These calculated values have been blurred a little, so none is exact

{"formula": "zinc-blende InP", "case": "complex of silicon substituting for indium and tin in place of one indium atom", "xc": "approximate HSE06", "binding energy (positive if they attract) (Fermi level at mid-gap) [eV]": -0.55}
{"formula": "wurtzite ZnO", "sg": "P63mc", "case": "complex of N replacing an O atom and a vacancy on the O site", "xc": "approximate HSE06", "binding energy when E_F lies at the conduction band's bottom [eV]": 0.04}
{"formula": "WS2", "case": "diffusing Mo interstitials carrying total charge 0, bulk 2H", "xc": "approximate HSE06", "remark": "r2SCAN's barrier changed by -0.24 eV from the smaller supercell to the larger, so it may not be converged in the cell's size; In r2SCAN, at the lowest form or the saddle, the supercell's whole layers have slid past each other by 0.3 Å, which one atom in a real crystal can't cause, so the real barrier may differ", "long-range migration barrier (within the (0 0 1) plane) [eV]": 0.78}
{"formula": "β-Ga2O3", "case": "Al_Ga-S_O complex", "xc": "approximate HSE06", "binding energy (positive if they attract) (Fermi level at the conduction band's bottom) [eV]": 0.03}
{"formula": "wurtzite AlN", "case": "S at a N site next to Ti at an Al site", "xc": "approximate HSE06", "transition level above valence band (+1/0) [eV]": 4.08}
{"formula": "monoclinic ZrO2", "case": "extra, interstitial F atom", "xc": "approximate HSE06", "remark": "F_i(+1) can rearrange into a lower defect; the host may rearrange around F_i(0); F_i can rearrange into a lower defect", "CBM-referenced depth of ε(+1/0) [eV]": 4.45}
{"formula": "rutile SnO2", "case": "vacancy left by a missing Sn atom and the F_O substitutional defect on neighbouring sites", "xc": "approximate HSE06", "remark": "F_O–v_Sn(+2) can rearrange into a lower defect; the host may rearrange around F_O–v_Sn(+2); a lower state of F_O–v_Sn(+2) may be missing; the host may rearrange around F_O–v_Sn(+1); F_O–v_Sn can rearrange into a lower defect", "thermodynamic charge transition level (+2/+1) from the valence band [eV]": 0.86}
{"formula": "2H-WSe2", "case": "V_Se-V_W pair", "xc": "approximate HSE06", "defect-pair binding energy for v_Se(0) + v_W(0) → v_Se–v_W(0) [eV]": 2.49}
{"formula": "monoclinic HfO2", "case": "C atom occupying an O site next to a vacant O site", "xc": "approximate HSE06", "thermodynamic 0/-1 level above the valence band [eV]": 4.4}
{"formula": "HfZrO4", "sg": "Pc", "case": "nearest-neighbour pair of C substituting for O and Sr at a site normally held by Hf, an ordered alloy", "xc": "approximate HSE06", "E_C − ε(-1/-2) [eV]": 2.41}
{"formula": "silicon", "case": "extra Cr atom between lattice sites directly beside the C-on-Si substitution", "xc": "approximate HSE06", "binding energy associated with C_Si(0) + Cr_i(0) → C_Si–Cr_i(0) [eV]": 0.59}
{"formula": "cubic BN", "case": "Mg_B substitutional defect directly beside a single C atom replacing B", "xc": "approximate HSE06", "binding energy of the complex formed via C_B(+1) + Mg_B(0) → C_B–Mg_B(+1) [eV]": 0.36}
{"formula": "alpha-quartz SiO2", "sg": "P3221", "case": "Al on the Si sublattice directly beside substitutional As on the Si site", "xc": "approximate HSE06", "pair binding energy for a Fermi level at the valence band's top [eV]": 0.37}
{"formula": "bixbyite Y2O3", "case": "vacancy of O next to a vacancy of O", "xc": "approximate HSE06", "binding energy for E_F pinned at mid-gap [eV]": -0.56}
{"formula": "orthorhombic NiSi", "case": "N interstitial", "xc": "approximate r2SCAN", "long-range migration barrier (along [1 0 0]) [eV]": 1.08}
{"formula": "crystalline InGaZnO4, with Ga and Zn ordered in rows", "case": "Ga atom occupying a Zn site paired with a H atom at an interstitial site", "xc": "approximate HSE06", "remark": "at or just beyond a band edge in HSE06", "transition level above valence band (+2/0) [eV]": 2.98}
{"formula": "BeO", "case": "S on interstitial sites carrying total charge -2, wurtzite", "xc": "approximate r2SCAN", "rate-limiting migration barrier (in all three dimensions) [eV]": 3.33}
{"formula": "alpha-GaN", "case": "F on N's site next to P on N's site", "xc": "approximate HSE06", "binding energy (positive if they attract) (F_N(0) + P_N(0) → F_N–P_N(0)) [eV]": 0.72}
{"formula": "zinc-blende SiGe", "case": "tin substituting for germanium next to a missing germanium atom, an ordered alloy", "xc": "approximate HSE06", "remark": "Sn_Ge–v_Ge(0) can rearrange into a lower defect; Sn_Ge(0) can rearrange into a lower defect; v_Ge(0) can rearrange into a lower defect", "neutral-state association energy [eV]": 0.5}
{"formula": "antiferrodistortive SrTiO3", "case": "Mg_Ti-Mg_Ti complex", "xc": "approximate HSE06", "remark": "sensitive to the host's soft mode; the perfect host can distort, which the reference lacks", "binding energy (positive if they attract) (Fermi level at the conduction band's bottom) [eV]": -0.44}
{"formula": "4H-SiC", "sg": "P63mc", "case": "complex of a vacancy on the C sublattice and one Ge atom in place of a host Si atom at nearest-neighbour separation", "xc": "approximate HSE06", "0/-1 thermodynamic level (from VBM) [eV]": 2.3}
{"formula": "cuprite Cu2O", "case": "Mg on Cu's site next to interstitial H", "xc": "approximate HSE06", "remark": "the host may rearrange around Mg_Cu–H_i(+1)", "binding energy (positive if they attract) (Mg_Cu(+1) + H_i(0) → Mg_Cu–H_i(+1)) [eV]": 0.11}
{"formula": "rutile TiO2", "case": "1NN complex of a vacancy left by a missing O atom with Al at a site normally held by Ti", "xc": "approximate HSE06", "remark": "sensitive to the host's soft mode", "location of ε(+1/0) above the valence band edge [eV]": 3.81}
{"formula": "zinc-blende GaAs", "case": "O at a site normally held by As as a nearest neighbour of substitutional Ga on the As site", "xc": "approximate HSE06", "remark": "the host may rearrange around O_As(-1)", "binding energy when E_F lies at the conduction band's bottom [eV]": 0.22}
{"formula": "hafnon, HfSiO4", "case": "F on O's site next to N on O's site", "xc": "approximate HSE06", "+1/0 thermodynamic level below the CBM [eV]": 4.47}
{"formula": "hexagonal La2O3", "case": "Sr on the La sublattice with F occupying one O site as its nearest neighbour", "xc": "approximate HSE06", "pair binding energy at total charge -2 [eV]": -0.11}
{"formula": "zinc-blende GaP", "case": "Mg_Ga substitutional defect as a nearest neighbour of the Mg_Ga substitutional defect", "xc": "approximate HSE06", "binding energy (positive if they attract) (Fermi level at the conduction band's bottom) [eV]": -0.69}
{"formula": "diamond", "case": "substitutional O on the C site as a nearest neighbour of substitutional O on the C site", "xc": "approximate HSE06", "association energy for O_C(0) + O_C(+1) → O_C–O_C(+1) [eV]": 4.89}
{"formula": "α-Ge", "case": "substitutional Sb on the Ge site immediately neighbouring P occupying one Ge site", "xc": "approximate HSE06", "+2/0 level relative to the VBM [eV]": 0.04}
{"formula": "beta-Si3N4", "sg": "P63/m", "case": "Ge substituting for Si with the C-on-N substitution as its nearest neighbour", "xc": "approximate HSE06", "transition level above valence band (+1/0) [eV]": 0.91}
{"formula": "TiN", "sg": "Fm-3m", "case": "O in interstitial configuration, rock-salt", "xc": "approximate r2SCAN", "hopping barrier for long-range diffusion (in all three dimensions) [eV]": 0.96}
{"formula": "alpha-Al2O3", "case": "La_Al substitutional defect with a single C atom replacing Al as its nearest neighbour", "xc": "approximate HSE06", "remark": "C_Al–La_Al(-3) has rearranged away from the named sites; the host may rearrange around C_Al(-3)", "association energy for C_Al(-3) + La_Al(0) → C_Al–La_Al(-3) [eV]": 0.77}